These calculated values have been blurred a little, so none is exact

- monoclinic ZrO2, Cl_O-Y_Zr complex: approximate HSE06 neutral binding energy 5.01 eV
- HfO2 (space group Pca21), C on O's site next to N on O's site: approximate HSE06 stabilization energy of the pair in C_O(-2) + N_O(-1) → C_O–N_O(-3) -0.18 eV
- θ-Al2O3 (space group C2/m), nearest-neighbour pair of N on the O sublattice and a single Ga atom replacing Al: approximate HSE06 energy of the +1/0 transition above the valence band top 1.11 eV
- wurtzite GaN, Cd on Ga's site next to Mg on Ga's site: approximate HSE06 pair binding energy at total charge -1 0.5 eV
- HfZrO4 (space group Pc), Y at a Hf site, an ordered alloy: approximate HSE06 (remark: the host may rearrange around Y_Hf(+1)) charge transition level (+1/0) below the conduction band minimum 5.03 eV
- Y3Al5O12 (space group Ia-3d), Ru interstitial in charge state +1, garnet, unpaired electrons: 1: approximate r2SCAN activation energy for migration (along [1 1 1]) 0.79 eV
- tetragonal SrTiO3 (space group I4/mcm), Mg_Ti-H_i pair: approximate HSE06 (remark: sensitive to the host's soft mode; the perfect host can distort, which the reference lacks; the host may rearrange around Mg_Ti(0)) binding energy, neutral complex from neutral partners 2.23 eV
- cubic BN, C on N's site next to Si on B's site: approximate HSE06 neutral binding energy 5.18 eV
- 4H-silicon carbide, pair made of an interstitial fluorine atom and vanadium on the silicon site: approximate HSE06 hybrid DFT binding energy (positive if they attract) (vanadium_Si(0) + F_i(-1) → vanadium_Si–F_i(-1)) 0.64 eV
- Si2N2O (space group Cmc21), C on the N site paired with a vacancy on the N site: approximate HSE06 (remark: C_N–v_N(+1) can rearrange into a lower defect; C_N–v_N can rearrange into a lower defect; v_N can rearrange into a lower defect) energy gain upon C_N(0) + v_N(+1) → C_N–v_N(+1) 0.56 eV
- GaAs, Hf on the Ga site paired with a Ga vacancy carrying total charge -2, zinc-blende: approximate r2SCAN kinetic barrier to long-range diffusion (in all three dimensions) 1.86 eV
- diamond (C), complex of a Ge atom occupying a C site and N on the C site: approximate HSE06 transition level for 0/-1 relative to the VBM 4.45 eV
- beta-Ga2O3 (space group C2/m), Li replacing a Ga atom paired with the O vacancy: approximate HSE06 binding energy (positive if they attract) (Li_Ga(-1) + v_O(+2) → Li_Ga–v_O(+1)) 1.37 eV
- wurtzite AlN, complex of Ga on the Al sublattice and the N_i defect at nearest-neighbour separation: approximate HSE06 (0/-1) level measured from the valence band maximum 2.23 eV
- zinc-blende AlAs, missing As atom beside Be at an Al site: approximate HSE06 (remark: the host may rearrange around Be_Al–v_As(-2)) equilibrium binding energy at the conduction band's bottom -0.03 eV
- hexagonal La2O3, vacancy on the La site paired with a H atom at an interstitial site: approximate HSE06 binding energy evaluated at the conduction band's bottom -0.44 eV